ML estimates for possibly hypothetical materials (not simulated directly).

Crystal; System; Functional; Remark; Result
Sc0.39Zn0.34In0.27O1.33 glass; -; ML-r2SCAN+rVV10; a learned potential made the glass; elastic modulus (E) 112 GPa
monolayer h-BN/Pd(111); -; ML-r2SCAN+rVV10 with HSE06 band edges; this method failed a lab check; electron Schottky barrier 3.3 eV
Te0.65Fe0.24Se0.11 glass; -; ML-r2SCAN+rVV10; a learned potential made the glass; elastic modulus (E) 23 GPa
fcc Ga; dilute Zr solute; ML-r2SCAN meta-GGA; -; enthalpy of solution from the pure element -1.3 eV